Surrogate-model predictions

I4/mmm TiAl₃(101)/Pnma CaH₂(001) interface by ML-estimated r2SCAN+rVV10 (remark: this method failed a lab check: work of separation) -> work of separation 1.2 J/m^2
P4/mbm Mo₃B₂(100)/I4/mmm Ba₂PbO₄(112) interface by ML-estimated r2SCAN+rVV10 (remark: this method failed a lab check: work of separation) -> work of separation 3.3 J/m^2
Pbca ZnSb(010)/P4/nmm AgLaOS(102) interface by ML-estimated r2SCAN+rVV10 -> work of separation 0.7 J/m^2
Pm-3n V₃Sb(110)/Pnma Ni₂Si(100) interface by ML-estimated r2SCAN+rVV10 -> work of separation 5.1 J/m^2
P6₃/mmc Ru(10-10)/P6₃/mcm Y₅Si₃(10-10) interface by ML-estimated r2SCAN+rVV10 -> work of separation 4.4 J/m^2
Pnma MoGe₂(001)/Pnnm CaBr₂(100) interface by ML-estimated r2SCAN+rVV10 (remark: this method failed a lab check: work of separation) -> work of separation 0.5 J/m^2
P21212 Pd7Se4(010) on P6/mmm TiB2(0001) by ML-estimated r2SCAN+rVV10 -> work of separation 4.6 J/m^2
P4/mmm MnIr(112)/Fm-3m Co₂FeAl(100) interface by ML-estimated r2SCAN+rVV10 -> work of separation 4.3 J/m^2
Pnnm PtGe₂(101)/P6/mmm NbAu₂(10-10) interface by ML-estimated r2SCAN+rVV10 -> work of separation 3.4 J/m^2
Fm-3m Al(100)/Cmcm LaRh(001) interface by ML-estimated r2SCAN+rVV10 -> work of separation 2.7 J/m^2
Pm-3m PaIr₃(100)/Pnma PtGe(001) interface by ML-estimated r2SCAN+rVV10 -> work of separation 3.7 J/m^2
I-42m Cu₂HgGeS₄(110)/Cc Cu₂SnS₃(010) interface by ML-estimated r2SCAN+rVV10 -> work of separation 1.4 J/m^2
Pnnm FeAs₂(101)/Pnma SrSnO₃(010) interface by ML-estimated r2SCAN+rVV10 -> work of separation 2 J/m^2
Pnnm PtGe₂(101)/Fm-3m NiSi₂(110) interface by ML-estimated r2SCAN+rVV10 -> work of separation 2 J/m^2
Pm-3m HfIr₃(100)/I4/mmm TiAl₃(112) interface by ML-estimated r2SCAN+rVV10 -> work of separation 5.4 J/m^2
I4/mmm SrGa₄(112)/P-4m2 InGaAs₂(100) [zincblende (110)] interface by ML-estimated r2SCAN+rVV10 (remark: this method failed a lab check: work of separation) -> work of separation 1.1 J/m^2
Cmce Ga(100)/Im-3m W(100) interface by ML-estimated r2SCAN+rVV10 -> work of separation 4.1 J/m^2
P63/mmc Os(10-11) on I41md TaAs(101) by ML-estimated r2SCAN+rVV10 -> work of separation 4.6 J/m^2
Im-3m Nb(111)/Fm-3m LaMg₃(111) interface by ML-estimated r2SCAN+rVV10 -> work of separation 2.8 J/m^2
Cmcm HfSi₂(001)/Fm-3m RbI(100) interface by ML-estimated r2SCAN+rVV10 (remark: this method failed a lab check: work of separation) -> work of separation 0.4 J/m^2
P6₃/mmc Re(10-10)/I-42d CdSnAs₂(110) interface by ML-estimated r2SCAN+rVV10 (remark: this method failed a lab check: work of separation) -> work of separation 2.7 J/m^2
I4/mcm Fe₂B(101)/Im-3m W(110) interface by ML-estimated r2SCAN+rVV10 -> work of separation 5 J/m^2
R-3 MgPSe₃(0001)/R3m MoS₂(0001) interface by ML-estimated r2SCAN+rVV10 -> work of separation 0.3 J/m^2
Pb(001) bonded to antifluorite-type Na₂O(111) by ML-estimated r2SCAN+rVV10 (remark: this method failed a lab check: a work of adhesion's change between two substrates) -> work of separation 0.4 J/m^2
R-3m MoB₂(01-12)/P4/mmm NbRu(111) interface by ML-estimated r2SCAN+rVV10 -> work of separation 4.4 J/m^2
F-43m LiAlSi(110)/R-3m LiCoO₂(10-14) interface by ML-estimated r2SCAN+rVV10 -> work of separation 1.9 J/m^2
Fm-3m Cu(111)/R-3 BaSnF₆(11-20) interface by ML-estimated r2SCAN+rVV10 (remark: this method failed a lab check: work of separation) -> work of separation 0.4 J/m^2
P-6m2 WC(10-11)/I-42d CuGaSe₂(110) interface by ML-estimated r2SCAN+rVV10 (remark: this method failed a lab check: work of separation) -> work of separation 2.2 J/m^2
Fm-3m HoAs(100) on P42/nmc ZrO2(001) by ML-estimated r2SCAN+rVV10 (remark: this method failed a lab check: work of separation) -> work of separation 1 J/m^2
I4/mcm Mo5Ge3(110) on Pm-3m NiAl(110) by ML-estimated r2SCAN+rVV10 -> work of separation 3.2 J/m^2
Ag(111) bonded to bismite-type Bi₂O₃(−101) by ML-estimated r2SCAN+rVV10 (remark: this method failed a lab check: a work of adhesion's change between two substrates) -> work of separation 0.8 J/m^2
Pnma La₂TiO₅(100)/P31c Si₃N₄(10-10) interface by ML-estimated r2SCAN+rVV10 -> work of separation 2.6 J/m^2